Y4BiSb3 (space group P63/mmc); ML-DFT-r2SCAN; ε_2^inter(3 eV) 12.2
InNb6Rb2 (space group C2/m); ML-DFT-r2SCAN; ε_2^inter(3 eV) 14.2
Mg2Sc3Ga6Fe13 (space group P4/mmm); ML-DFT-r2SCAN; ε_2^inter(3 eV) 13.0
Ag3Te2Ga3 (space group Cmcm); ML-DFT-r2SCAN; ε_2^inter(3 eV) 15.3
Ga3Cu2Hf (space group Cmcm); ML-DFT-r2SCAN; ε_2^inter(3 eV) 19.3
U9CrSc2 (space group P4/mmm); ML-DFT-r2SCAN; ε_2^inter(3 eV) 20.3
Zr4Ru5Ge (space group P4/mmm); ML-DFT-r2SCAN; ε_2^inter(3 eV) 22.3
Ir8Mn3Ti3 (space group C2/m); ML-DFT-r2SCAN; ε_2^inter(3 eV) 27.8
Tm2O (space group I4/mmm); ML-r²SCAN+rVV10; ε_2^inter(3 eV) 6.66
Ta2CoS6 (space group P63mc); ML-r²SCAN+rVV10; ε_2^inter(3 eV) 6.52
Ca3Mg12SiNi6Os2 (space group C2/m); ML-DFT-r2SCAN; ε_2^inter(3 eV) 10.7
Ga2Zn6AlMnY6 (space group P-1); ML-DFT-r2SCAN; ε_2^inter(3 eV) 11.6